Machine-learning estimates, not calculations

Compound & Space group & Case & Method & Result \\
\hline
CaF2 & - & Ni(i), q = +1, fluorite-type & surrogate HSE06 & migration energy 1.54 eV \\
Cu2O & Pn-3m & P_i in the +1 charge state, cuprite & ML-estimated r2SCAN & diffusion barrier 0.81 eV \\
Si & Fd-3m & Sr on Si moving with a neighbouring V_Si with charge -4, diamond-cubic & ML-estimated r2SCAN & rate-limiting migration barrier 2.7 eV \\
rutile GeO2 & - & interstitial La atoms carrying total charge +3 & ML-predicted r2SCAN & hopping barrier for long-range diffusion 1.83 eV \\
α-quartz SiO2 & - & Br in interstitial configuration [+1] & estimated r2SCAN & migration energy 0.54 eV \\
CdTe & F-43m & mobile interstitial Co in charge state +1, zinc-blende & ML-estimated r2SCAN & kinetic barrier to long-range diffusion 0.49 eV \\
GaN & P63mc & F migration by the interstitial mechanism, wurtzite, charge +1 & ML-r2SCAN & migration barrier 1.73 eV \\
ZnTe & F-43m & interstitial Ge diffusion, zinc-blende, charge +4 & ML-predicted HSE06 & long-range migration barrier 1.38 eV \\
3C-SiC & - & +4 state of Nb(i) & estimated HSE06 & migration enthalpy 2.95 eV \\
ZnS & F-43m & migration of interstitial Pd, zinc-blende, charge 0 & estimated HSE06 & kinetic barrier to long-range diffusion 0.57 eV \\
zircon, ZrSiO4 & - & Ta interstitial in charge state +1 & estimated r2SCAN & diffusion barrier 0.64 eV \\
tetragonal ZrO2 & - & Ca_Zr–V_Zr complex with charge -6 & surrogate r2SCAN & migration barrier 2.92 eV \\
YF3 & Pnma & S in interstitial configuration in charge state +2, orthorhombic & ML-predicted r2SCAN & migration barrier 1.27 eV \\
HfO2 & - & Se on interstitial sites in charge state 0, polar orthorhombic & ML-estimated r2SCAN & migration barrier 1.08 eV \\
InP & - & Ni_int with charge 0, zinc-blende & ML-r2SCAN & kinetic barrier to long-range diffusion 0.73 eV \\
Al2O3 & - & vacancy-mediated As_O (V_O partner) in charge state +1, corundum & ML-estimated r2SCAN & energy barrier for diffusion (excluding formation) 2.93 eV \\
LiTaO3 & - & As in interstitial configuration in the +1 charge state, rhombohedral & estimated HSE06 & migration barrier 1.11 eV \\
Hf0.5Zr0.5O2 in hafnia's polar orthorhombic form, with Hf and Zr in alternate (001) planes & - & Al in interstitial configuration, q = +1 & surrogate HSE06 & kinetic barrier to long-range diffusion 2.05 eV \\
GaAs & - & Cl(As) diffusing via V(As) with charge -1, zinc-blende & surrogate r2SCAN & migration enthalpy 2.78 eV \\
ZnSe & F-43m & In_Zn–V_Zn pair in charge state -1, zinc-blende & ML-predicted r2SCAN & migration barrier 1.54 eV \\
MoS2 & - & P interstitial in the 0 charge state, bulk 2H & surrogate r2SCAN & kinetic barrier to long-range diffusion 0.86 eV \\
anatase TiO2 & - & +1 state of the interstitial Fe atom & ML-r2SCAN & diffusion barrier 0.65 eV \\
garnet Y3Al5O12 & - & Cl_O + V_O complex [+1] & ML-predicted HSE06 & migration enthalpy 3.73 eV \\
tetragonal tin monoxide & - & interstitial vanadium diffusion, charge state +2 & estimated r²SCAN & migration barrier 0.94 eV \\
Ru & - & Ru-site Cd with an adjacent Ru vacancy, hcp & ML-r2SCAN & diffusion barrier 2.43 eV \\
In0.5Ga0.5As, with In and Ga in alternate (001) planes (the real alloy is mostly random) & - & Ti_int in charge state 0 & ML-predicted r2SCAN & kinetic barrier to long-range diffusion 0.98 eV \\
crystalline InGaZnO4, with Ga and Zn ordered in rows & - & As(i) in charge state +5 & surrogate r2SCAN & kinetic barrier to long-range diffusion 1.97 eV \\
Cu & Fm-3m & N_Cu bound to a nearest-neighbour Cu vacancy, fcc & ML-estimated r2SCAN & migration barrier 1.07 eV \\
AlN & P63mc & interstitial tellurium diffusion, wurtzite, charge 0 & estimated HSE06 & diffusion barrier 1.48 eV \\
In2O3 & Ia-3 & Cu_In with a neighbouring V_In carrying total charge -5, bixbyite & ML-HSE06 & energy barrier for diffusion (excluding formation) 1.87 eV \\
ZnO & P63mc & 0 state of Ge_Zn–V_Zn pair, wurtzite & ML-estimated r2SCAN & migration barrier 1.62 eV \\
SiGe, ordered as zinc blende (the real alloy is random) & - & Be interstitial in the 0 charge state & ML-r2SCAN & hopping barrier for long-range diffusion 0.64 eV \\